Approximate values from a learned model for materials that may not exist (not calculations):

Crystal  Functional  Remark  Tensile modulus [GPa]
amorphous Si24Te54Se22  ML-r2SCAN+rVV10  a learned potential made the glass  14.6
amorphous B0.57Y0.43O1.5  ML-r2SCAN+rVV10  a learned potential made the glass  87
amorphous Al0.5Ti0.38Ba0.12O1.63  ML-r2SCAN+rVV10  a learned potential made the glass  109
amorphous Si0.9Ge0.1OxNy (N/(N+O) = 0.44)  ML-r2SCAN+rVV10  a learned potential made the glass  142
amorphous Ti47Al31Hf22 oxide  ML-r2SCAN+rVV10  a learned potential made the glass  141
amorphous Sb26Ag48Se26  ML-r2SCAN+rVV10  a learned potential made the glass  37.5
amorphous Zn0.52Ga0.29Zr0.19O1.335  ML-r2SCAN+rVV10  a learned potential made the glass  102
amorphous Si5Se76S19  ML-r2SCAN+rVV10  a learned potential made the glass  11.0